Task: estimate the ML-HSE06 result for K₂ZnTe₂ in Ibam, No. 72.
Answer: estimated electronic band gap 2.95 eV

Q: What does ML-HSE06 give for ZrFeRuTa₂ in P4/m, No. 83?
A: The estimated electronic band gap is 0.00 eV.

Q: What does ML-HSE06 give for ordered NaBr₀.₄Cl₀.₆ in C2/m, No. 12?
A: The estimated electronic band gap is 5.81 eV.

Q: What does ML-HSE06 give for PtFeC in P6̄m2, No. 187?
A: The estimated electronic band gap is 0.00 eV.

Task: estimate the ML-G0W0 with spin-orbit coupling result for SrSbAsO₆ in C2/m, No. 12.
Answer: estimated electronic band gap 6.03 eV

Q: What does ML-HSE06 give for BaLiPr2TaFeO10 in P21/c (remark: 4f levels left out)?
A: The estimated electronic band gap is 1.70 eV.

Task: estimate the ML-HSE06 result for C12H8Cl2P4Ni in P-1.
Answer: estimated electronic band gap 3.16 eV

Task: estimate the ML-HSE06 result for Ca₂Mn₃Cr₃O₁₄ in C2/m, No. 12.
Answer: estimated electronic band gap 1.52 eV

Task: estimate the ML-HSE06 result for C₂₀H₁₈I₂N₂Ge₆Pd in P1̄, No. 2.
Answer: estimated electronic band gap 2.44 eV

Q: What does ML-HSE06 give for BaPbSi₂O₆ in Cmcm, No. 63?
A: The estimated electronic band gap is 5.20 eV.

Task: estimate the ML-HSE06 result for K₄Be₃F₁₂ in I4₁/amd, No. 141.
Answer: estimated electronic band gap 3.52 eV

Q: What does ML-HSE06 give for Ni3TeO6 in R-3?
A: The estimated electronic band gap is 3.63 eV.

Q: What does ML-HSE06 give for RaNi₂As₂ in R3̄m, No. 166?
A: The estimated electronic band gap is 0.00 eV.

Task: estimate the ML-HSE06 result for Ba₄Sr₂CaMn₂Bi₃O₁₈ in Fm3̄m, No. 225.
Answer: estimated electronic band gap 0.10 eV

Task: estimate the ML-HSE06 result for TiNb2ON4 in Cmcm.
Answer: estimated electronic band gap 1.85 eV

Q: What does ML-GW (G₀W₀@r2SCAN) give for Sr₂ZrO₄ in I4/mmm, No. 139?
A: The estimated electronic band gap is 5.54 eV.

Q: What does ML-HSE06 give for Mg2P2Si in Fmm2?
A: The estimated electronic band gap is 0.68 eV.

Q: What does ML-HSE06 give for Hf₃Mn₃Sn₂O₁₆ in P3̄m1, No. 164?
A: The estimated electronic band gap is 3.59 eV.

Q: What does ML-HSE06 give for MgFeAtO₆ in P3m1, No. 156?
A: The estimated electronic band gap is 1.32 eV.

Task: estimate the ML-HSE06 result for InSn₃I₈ in R3̄m, No. 166.
Answer: estimated electronic band gap 0.00 eV

Task: estimate the ML-DD-r2SCANH with spin-orbit coupling result for GaTi₂VO₈ in P2/m, No. 10.
Answer: estimated electronic band gap 2.93 eV

Task: estimate the ML-HSE06 result for ordered LaMg₀.₇₅Zn₀.₂₅ in P4/mmm, No. 123.
Answer: estimated electronic band gap 0.00 eV

Q: What does ML-HSE06 give for PaF5 in P21/c?
A: The estimated electronic band gap is 6.55 eV.

Task: estimate the ML-evGW0 result for RbAlSi3CS6 in R3m.
Answer: estimated electronic band gap 3.68 eV

Q: What does ML-HSE06 give for Mn₂Se₃ in C2/m, No. 12?
A: The estimated electronic band gap is 0.00 eV.

Q: What does ML-HSE06 give for SrTi₂SnO₆ in R32, No. 155?
A: The estimated electronic band gap is 2.36 eV.

Task: estimate the ML-HSE06 result for K₆HfZr₂P₆Se₈O₁₆ in P3̄, No. 147.
Answer: estimated electronic band gap 3.75 eV

Q: What does ML-DD-r2SCANH with spin-orbit coupling give for ordered Tb₃Zn₁.₅Cd₀.₅InO₈ in Cmcm, No. 63 (remark: 4f levels left out)?
A: The estimated electronic band gap is 4.26 eV.

Task: estimate the ML-HSE06 result for CaMgIn₄Si₆O₂₀ in P2₁/m, No. 11.
Answer: estimated electronic band gap 5.03 eV

Q: What does ML-HSE06 give for AuSbP₂F₁₂ in P2₁/c, No. 14?
A: The estimated electronic band gap is 4.60 eV.

Task: estimate the ML-HSE06 result for ZnMg₂Ta₂O₈ in C2/c, No. 15.
Answer: estimated electronic band gap 5.69 eV

Q: What does ML-HSE06 give for Mg₃Sn₁₂Se₁₀S₅ in R3̄, No. 148?
A: The estimated electronic band gap is 0.65 eV.